Estimates for ideal, clean interfaces

defect chalcopyrite ZnIn$_{2}$Se$_{4}$ (100) deposited on cubic NaBr (100) was studied in surrogate r2SCAN+rVV10, where its ideal work of separation equals 0.16 J m⁻². Within surrogate r2SCAN+rVV10, hcp Er (10$\bar{1}$0) deposited on CsCl-type NdCd (100) is found to have an ideal work of separation of 2.18 J m⁻². Fm-3m YSe(100) on P63/mmc Ru2B3(10-12) was studied in surrogate r2SCAN+rVV10, where its ideal work of separation equals 2.53 J m⁻². Within surrogate r2SCAN+rVV10, Pmmn CuTe(001) on R3m NiS(11-20) is found to have an ideal work of separation of 0.41 J m⁻².